Crystal  Symmetry  System  Functional  Remark  Result
glassy Al15.7Zr14.9Na10.7O58.7  -  -  ML-r2SCAN meta-GGA  a learned potential made the glass  zero-frequency dielectric constant 13
Si(110)–RhAs interface, with In segregation  -  -  ML-r²SCAN with HSE06 band edges  this method failed a lab check  n-type barrier height 0.6 eV
BaFe2S4  I422  -  ML-r2SCAN meta-GGA  without LO-TO splitting  maximum zone-center phonon frequency (no LO-TO splitting) 398 cm-1
cubic AgBr(100) deposited on tetragonal AgLaOS(001)  -  -  ML-r²SCAN+rVV10  this method failed a lab check  ideal work of separation 1.0 J/m²
amorphous Al70Mg23Au7 oxide  -  -  an ML model of a learned potential  -  specific mass 3.2 g/cc
MgThSe3  Cmcm  -  ML-HSE06 hybrid DFT  -  predicted band gap E_g 1.6 eV
tetragonal MgGeAs2(001) deposited on tetragonal CuInSe2(110), coincidence cell 2  -  -  ML-r²SCAN+rVV10  this method failed a lab check  ideal work of separation 1.0 J/m²
Ni3Ge12MoP20  P6_3/mmc  -  ML-HSE06 hybrid DFT  -  high-frequency dielectric constant 14
Ag(0001) slab  P6_3/mmc  -  ML-r²SCAN+rVV10  -  surface formation energy 1.2 J/m²
PbCu2(AsO4)2(OH)2  C2/m  -  ML-r²SCAN+U  -  valence-band hole effective mass 4 m₀
C10H14Cl3LiB5S  P-1  -  ML-r²SCAN+rVV10  -  rigidity modulus 5 GPa
Nd2Ti3Cl2O8(0001) slab  R3  from the bulk band edges  ML-r2SCAN meta-GGA  4f levels left out  ionization potential 7.8 eV
In0.1875Ga0.8125As0.3125Sb0.6875–Al0.75Ga0.25As0.0625Sb0.9375 heterointerface on GaSb(001)  -  -  ML-HSE06+SOC  this method failed a lab check  valence-band edge of the first layer above that of the second layer 0.3 eV
Pb(001)/LiAlO2(100) (γ-LiAlO2 type)  -  -  ML-r²SCAN+rVV10  this method failed a lab check  ideal work of separation 0.3 J/m²
Na2CaMn3Br10  I-4  -  ML-r²SCAN+U  -  heat of formation -1.5 eV/atom
LaGaO3/CaSnO3 on Ba0.5Pb0.5TiO3(001)  -  -  an ML model of a dielectric-dependent hybrid+SOC  this method failed a lab check  conduction-band edge of the second layer above that of the first layer -1.4 eV
LaAlO3(1 2 1) slab  Pnma  -  an ML model of the study of adsorption in HSE06 (starting from r²SCAN's structures)  -  DFT-HSE06 adsorption energy of atomic fluorine 0.6 eV
Ba3Cu2O5  P222_1  -  ML-PBE0  without LO-TO splitting  maximum zone-center phonon frequency (no LO-TO splitting) 555 cm-1
TiMn8Pb7C16S6O42  C2/m  -  ML-HSE06, on the structure from r²SCAN+U  -  high-frequency dielectric constant 3.5
glassy (Al0.96Sc0.04)2O3  -  -  ML-r²SCAN with HSE06's shift  a learned potential made the glass; this method failed a lab check  predicted Tauc band gap 5.8 eV
Te2Mo7Sn4S62  C2  -  ML-HSE06+D3  -  predicted band gap E_g 2.1 eV
Y3MgZr4Nb4N12  P-6m2  -  ML-r2SCAN meta-GGA  -  predicted band gap E_g 0.0 eV
glassy nickel-nitrogen (66 at.% Ni and 34 at.% N)  -  -  ML-r2SCAN meta-GGA  a learned potential made the glass  gravimetric density 6.9 g/cc
Sr15CdRh16O40  P1  -  ML-r²SCANh  -  heat of formation -1.9 eV/atom
Ca5N3  C2/m  -  ML-HSE06 hybrid DFT  -  predicted band gap E_g 0.1 eV
V2PtN  P6_3/mmc  -  ML-r2SCAN meta-GGA  -  rigidity modulus 123 GPa
R-3m LiPb(11-20) on I4/mmm Pa(110)  -  -  ML-r²SCAN+rVV10  this method failed a lab check  ideal work of separation 1.7 J/m²
glassy gallium-arsenic-tellurium-selenium (9 at.% Ga, 17 at.% As, 65 at.% Te and 9 at.% Se)  -  -  ML-r²SCAN+D3  a learned potential made the glass  predicted E_gap (excl. tail states) 1.0 eV
SrZnFeF6  P312  T/K = 300  ML-r2SCAN meta-GGA  -  isotopically pure lattice thermal conductivity 2.9 W m⁻¹ K⁻¹
β-(AlxIn1−x)2O3 (x = 0.75)–β-(AlxGa1−x)2O3 (x = 0.75) heterointerface on β-Al0.5In0.25Ga1.25O3(010)  -  -  an ML model of a dielectric-dependent hybrid+SOC  this method failed a lab check  conduction-band edge of the second layer above that of the first layer 0.6 eV
CsRbAs2S4  C2  -  ML-r²SCAN+rVV10  -  heat of formation -0.8 eV/atom
Ba3Sr2Sc3Ga11  R3m  -  ML-r2SCAN meta-GGA  -  bulk modulus K 47 GPa